Rough figures, taken from calculations and perturbed at random

crystal  symmetry  case  functional  remark  result
zinc oxide (ZnO)  -  lithium–lithium complex (Li_Zn–Li_i)  approximate HSE06  Li_Zn probably holds its hole too weakly here  binding energy (positive if they attract) (Li_Zn(-1) + Li_i(+1) → Li_Zn–Li_i(0)) 0.86 eV
wurtzite GaN  P63mc  Al on Ga's site next to C on Ga's site  approximate HSE06  -  binding energy (positive if they attract) (Al_Ga(0) + C_Ga(+2) → Al_Ga–C_Ga(+2)) -0.85 eV
alpha-alumina  R-3c, no. 167  vacancy–hydrogen complex (Vac_O–H_i)  approximate HSE06  -  binding energy (positive if they attract) (v_O(-2) + H_i(-1) → v_O–H_i(-3)) 0.61 eV
bixbyite In2O3  Ia-3  Al on In's site next to Mo on In's site  approximate HSE06  -  transition level below conduction band (+3/+2) 0.94 eV
C  Fd-3m  vacancy of C next to interstitial H  approximate HSE06  -  transition level above valence band (+1/0) 0.19 eV
β-Si3N4  P63/m  Al on Si's site next to a vacancy of N  approximate HSE06  -  binding energy (positive if they attract) (Fermi level at the valence band's top) 1.52 eV
monoclinic HfO2  P21/c  Lu on Hf's site next to Sr on Hf's site  approximate HSE06  the host may rearrange around Lu_Hf–Sr_Hf(0); the host may rearrange around Sr_Hf(+1)  binding energy (positive if they attract) (Lu_Hf(-1) + Sr_Hf(+1) → Lu_Hf–Sr_Hf(0)) 0.46 eV
4H-SiC  P63mc  P on Si's site next to vanadium (V, which isn't a vacancy) on Si's site  approximate HSE06  at or just beyond a band edge in HSE06  transition level above valence band (0/-1) 3.14 eV